Machine-learning estimates, not calculations

Formula & Method & Remark & Result \\
\hline
Pm-3m CoGa(110) on Cmce BaB2Se6(001) & ML-predicted r2SCAN+rVV10 & this method failed a lab check: work of separation & work of interfacial separation 0.91 J/m^2 \\
RuAl (100) on Co$_{2}$Si (001) & ML-predicted r2SCAN+rVV10 & - & work of interfacial separation 4.85 J/m^2 \\
Pd$_{3}$B (001) on Rh$_{2}$O$_{3}$ (010) & ML-predicted r2SCAN+rVV10 & this method failed a lab check: work of separation & work of interfacial separation 2.71 J/m^2 \\
Ni$_{2}$Ge (100) on V$_{3}$Ge (100) & ML-predicted r2SCAN+rVV10 & - & work of interfacial separation 3.66 J/m^2 \\
LiTl (100) on ScAlN$_{2}$ (110) [wurtzite (10-10)] & ML-predicted r2SCAN+rVV10 & this method failed a lab check: work of separation & work of interfacial separation 1.45 J/m^2 \\
Fm-3m YH2(111) on Pnma SrZnO2(101) & ML-predicted r2SCAN+rVV10 & this method failed a lab check: work of separation & work of interfacial separation 1.13 J/m^2 \\
Si$_{3}$Ge (110) [diamond structure (100)] on CaGeN$_{2}$ (001) & ML-predicted r2SCAN+rVV10 & - & work of interfacial separation 2.74 J/m^2 \\
Zr$_{5}$Te$_{4}$ (110) on RbDyO$_{2}$ (0001) & ML-predicted r2SCAN+rVV10 & this method failed a lab check: work of separation & work of interfacial separation 0.23 J/m^2 \\
Nb$_{3}$B$_{2}$ (100) on IrO$_{2}$ (100) & ML-predicted r2SCAN+rVV10 & - & work of interfacial separation 4.68 J/m^2 \\
Cr$_{3}$C$_{2}$ (001) on Sr$_{2}$Sn (001) & ML-predicted r2SCAN+rVV10 & this method failed a lab check: work of separation & work of interfacial separation 1.99 J/m^2 \\
P63/mmc Sr(10-10) on Pnma AlO2H(100) & ML-predicted r2SCAN+rVV10 & this method failed a lab check: work of separation & work of interfacial separation 0.59 J/m^2 \\
interface between Tl (0001) and NiSi$_{2}$ (111) & ML-predicted r2SCAN+rVV10 & this method has passed no lab check, and failed one on pairs that react & work of separation (WoS) 1.23 J/m^2 \\
Pm-3m FeRh(100) on I4/m Ga2Te5(121) & ML-predicted r2SCAN+rVV10 & this method failed a lab check: work of separation & work of interfacial separation 2.42 J/m^2 \\
Pd$_{4}$Se (001) on Ta$_{2}$Se (001) & ML-predicted r2SCAN+rVV10 & - & work of interfacial separation 1.49 J/m^2 \\
V$_{3}$B$_{4}$ (001) on RbF (100) & ML-predicted r2SCAN+rVV10 & this method failed a lab check: work of separation & work of interfacial separation 0.52 J/m^2 \\
LuRh$_{2}$ (111) on ScSe (100) & ML-predicted r2SCAN+rVV10 & - & work of interfacial separation 2.49 J/m^2 \\
TaIr$_{3}$ (111) on LaCu$_{2}$ (0001) & ML-predicted r2SCAN+rVV10 & - & work of interfacial separation 3.73 J/m^2 \\
interface between Ni (001) and B-terminated HfB$_{2}$ (0001) & ML-predicted r2SCAN+rVV10 & this method has passed no lab check, and failed one on pairs that react & work of separation (WoS) 5.43 J/m^2 \\
ScSe (100) on Ru$_{5}$Si$_{3}$ (010) & ML-predicted r2SCAN+rVV10 & - & work of interfacial separation 2.59 J/m^2 \\
HfMo$_{2}$ (111) on Cs$_{2}$GeF$_{6}$ (111) & ML-predicted r2SCAN+rVV10 & this method failed a lab check: work of separation & work of interfacial separation 0.92 J/m^2 \\
TaNi$_{2}$ (110) on Ti$_{2}$InN (0001) & ML-predicted r2SCAN+rVV10 & - & work of interfacial separation 4.86 J/m^2 \\
LaZn (111) on Li (110) & ML-predicted r2SCAN+rVV10 & - & work of interfacial separation 1.31 J/m^2 \\
CuS (0001) on Yb (110) & ML-predicted r2SCAN+rVV10 & - & work of interfacial separation 2.65 J/m^2 \\
Ni$_{3}$B (011) on ZrMo$_{2}$ (110) & ML-predicted r2SCAN+rVV10 & - & work of interfacial separation 5.71 J/m^2 \\